Task: estimate the ML-r²SCAN+rVV10 result for Au(001) on top of PbO(001) (litharge structure) (remark: this method failed a lab check).
Answer: wetting angle 118 deg